Surrogate-model predictions (not first-principles results)

When amorphous Ca60B25Mg15 oxynitride with 50% N is calculated with ML-r2SCAN (remark: a learned potential made the glass), the static dielectric constant is 13. We ran ML-r2SCAN on Al₇Ge₆₇B₂₆ glass (mass density 2.397 g cm⁻³) (remark: a learned potential made the glass) and found that its static dielectric constant is 21. When In₁₀Ge₅₅Si₃₅ glass is calculated with ML-r2SCAN (remark: a learned potential made the glass), the static dielectric constant is 21. We ran ML-r2SCAN on amorphous Si76Na10Al9Ti5 oxide (remark: a learned potential made the glass) and found that its static dielectric constant is 4.8. When amorphous Zn76Al13Se11 oxide is calculated with ML-r2SCAN (remark: a learned potential made the glass), the static dielectric constant is 12. We ran ML-r2SCAN on amorphous La56Mo44 oxide (remark: a learned potential made the glass) and found that its static dielectric constant is 18. When Ge₅Sb₄₂P₁₄Se₃₉ glass is calculated with ML-r2SCAN (remark: a learned potential made the glass), the static dielectric constant is 29. We ran ML-r2SCAN on Sn₉Ge₃₄Te₆Se₅₁ glass (remark: a learned potential made the glass) and found that its static dielectric constant is 20. When Ge₀.₆₄Zn₀.₃₆O₀.₆₂₅N₀.₆₇₇ glass is calculated with ML-r2SCAN (remark: a learned potential made the glass), the static dielectric constant is 11. When amorphous Mo38Al30Ba23Si9 oxide is calculated with ML-r2SCAN (remark: a learned potential made the glass), the static dielectric constant is 10. When Ge₃₇As₆Te₁₆S₄₁ glass is calculated with ML-r2SCAN (remark: a learned potential made the glass), the static dielectric constant is 13. When (SiO₂)₀.₅₅₂(Al₂O₃)₀.₂₅₅(K₂O)₀.₁₂₄(CaO)₀.₀₆₉ glass is calculated with ML-r2SCAN (remark: a learned potential made the glass), the static dielectric constant is 6.1. When (SiO₂)₀.₄₂(Na₂O)₀.₂₁(Al₂O₃)₀.₁₈₉(MgO)₀.₁₈₂ glass is calculated with ML-r2SCAN (remark: a learned potential made the glass), the static dielectric constant is 6.7. When (Bi₂O₃)₀.₃₅₁(WO₃)₀.₅₀₇(Nb₂O₅)₀.₁₄₂ glass is calculated with ML-r2SCAN (remark: a learned potential made the glass), the static dielectric constant is 20. When Ge₂₇Te₃₆Se₅S₃₂ glass is calculated with ML-r2SCAN (remark: a learned potential made the glass), the static dielectric constant is 13. When Nb₂₃In₈Si₂₃Te₄₆ glass is calculated with ML-r2SCAN (remark: a learned potential made the glass), the static dielectric constant is 19.